Machine-learning estimates, not calculations

Compound & Method & Work of separation [J/m²] \\
\hline
ScPt3(111) (Pm-3m) with a Ti3AlC(111) (Pm-3m) overlayer & surrogate r²SCAN+rVV10 & 5.16 \\
TiAlN2(110) (P4/mmm) [rock salt (100)] with a Ta2B(001) (I4/mcm) overlayer & surrogate r²SCAN+rVV10 & 3.59 \\